Estimated by a model fitted to DFT

Crystal; Theory; Remark; Work of separation [J/m²]
orthorhombic Sr3P4 (010) covered by tetragonal Zr5Te4 (100); ML-estimated r2SCAN+rVV10; this method failed a lab check: work of separation; 0.7